Surrogate-model predictions

estimated r²SCAN+rVV10 run on Fd-3m LaRh2(100) on R-3m NaInS2(10-14) (remark: this method failed a lab check: work of separation) finished: work of separation = 1.6 J/m²
estimated r²SCAN+rVV10 run on TiSi2(021) (Cmcm) on a PuBr3-type DyCl3(010) substrate (remark: this method failed a lab check: work of separation) finished: work of separation = 0.3 J/m²
estimated r²SCAN+rVV10 run on face-centered cubic Ni(110) on a D022 NbGa3(101) substrate finished: work of separation = 4.3 J/m²
estimated r²SCAN+rVV10 run on zircon-type NbBO4(110) on an orthorhombic KCuO2(010) substrate finished: work of separation = 0.3 J/m²
estimated r²SCAN+rVV10 run on tetragonal MoO2(101) on an α-Al(110) substrate finished: work of separation = 2.3 J/m²
estimated r²SCAN+rVV10 run on tetragonal Nb5Se4(100) on a cubic SrF2(110) substrate (remark: this method failed a lab check: work of separation) finished: work of separation = 0.3 J/m²
estimated r²SCAN+rVV10 run on delafossite PtCoO2(11-20) on a hexagonal YB2(10-10) substrate finished: work of separation = 3.5 J/m²
estimated r²SCAN+rVV10 run on Fm-3m ZrN(100) on Cmc21 Rb2S3(110) (remark: this method failed a lab check: work of separation) finished: work of separation = 0.7 J/m²